Machine-learning estimates, not calculations

We ran ML-predicted HSE06 on vacancy-assisted Zn on Si sites (with V_Si) carrying total charge +2 in SiC (4H) and found that its migration barrier is 4.3 eV.